These calculated values have been blurred a little, so none is exact

| compound | symmetry | case | method | remark | result |
|---|---|---|---|---|---|
| 4H-silicon carbide | P63mc, no. 186 | Be_Si-Be_Si pair | approximate DFT-HSE06 | Be_Si–Be_Si(0) may not be converged; Be_Si–Be_Si can rearrange into a lower defect | association energy (p-type limit, E_F = E_v, positive if bound) 0.56 eV |
| monoclinic hafnia | P21/c, no. 14 | La_Hf-In_Hf pair | approximate DFT-HSE06 | the host may rearrange around In_Hf–La_Hf(+1); a lower state of In_Hf–La_Hf(+1) may be missing; the host may rearrange around In_Hf(+1) | association energy ((In_Hf-La_Hf)[1+] from In_Hf[1+] + La_Hf[0], positive if bound) 1.23 eV |